ScNb2Mn3 in P4/mmm, (110) surface by ML-r2SCAN meta-GGA -> WF 4.11 eV
monoclinic Sb3O4Cl in P2/c, (010) face, from the bulk band edges by ML-r2SCAN meta-GGA -> VBM depth below vacuum 6.57 eV
a-Al0.44Si0.43Hf0.13O0.71N0.71 by ML-r²SCAN with HSE06's shift (remark: a learned potential made the glass; this method failed a lab check) -> estimated Tauc band gap 4.29 eV
orthorhombic AgMnGa6 in Pmm2 by ML-r2SCAN meta-GGA -> E_form 0.01 eV atom⁻¹
orthorhombic SrCl2 in Pnma, H_{i} by an ML model of the study of a defect (r²SCAN+rVV10, against HSE06's band edges) (remark: further charges may be stable) -> ΔHf of the defect at EF = E_VBM + Eg/2 in its most favorable growth limit 2.43 eV
KTaO3/Sr0.5Ca0.5ZrO3 on PbSn0.5Ti0.5O3(001) by an ML model of a dielectric-dependent hybrid + spin-orbit coupling (remark: this method failed a lab check) -> valence band lineup (KTaO3 measured from Sr0.5Ca0.5ZrO3) 0.31 eV
amorphous Sn0.8Dy0.2O1.9/GaN heterojunction by ML-r²SCAN with hybrid band edges (remark: a learned potential made the glass; this method failed a lab check; 4f levels left out) -> conduction band offset (barrier for electrons) -0.83 eV
rhombohedral CaPoO4 in R-3m by ML-r²SCAN+U -> E_form -1.60 eV atom⁻¹
V3B2 on c-BN(110) by ML-r²SCAN with HSE06 band edges (remark: this method failed a lab check) -> n-type barrier height 3.07 eV
EuIr2B2 in P4/nmm, (112) surface by ML-r2SCAN meta-GGA -> WF 3.92 eV
monoclinic Gd2NbO5 in C2/c by ML-r²SCAN+U and HSE06 -> total (electronic + ionic) dielectric constant 24.8
hexagonal La5Mn8Ni2Bi5 in P63/mmc by ML-r2SCAN meta-GGA -> E_form -0.48 eV atom⁻¹